# Learned estimates of DFT results for real and hypothetical materials (not first-principles results)

In₂Cd₃Y₆Se₁₅ [Cc, #9] / ML-r2SCAN+rVV10 and r2SCAN / polaron binding energy E_p (holes) 44 meV
RhFeSr₃O₆ [R3̄c, #167] / ML-r²SCAN / polaron binding energy E_p (holes) 204 meV
Mn₂CuBS₄ [I4̄2m, #121] / ML-r²SCAN / polaron binding energy E_p (holes) 31 meV
Na₂CsP₁₁ [R32, #155] / ML-r²SCAN / polaron binding energy E_p (holes) 42 meV
VMg₆TmS₈ [C2/m, #12] / ML-r2SCAN+rVV10 and r2SCAN / polaron binding energy E_p (holes) 118 meV
Ga₂Sr₂O₅ [C2/m, #12] / ML-r²SCAN / polaron binding energy E_p (holes) 314 meV
Ba4Cd4Te7Se [P1] / ML-r2SCAN+rVV10 and r2SCAN / polaron binding energy E_p (holes) 31 meV
CdSe [P1] / ML-r²SCAN / polaron binding energy E_p (holes) 26.7 meV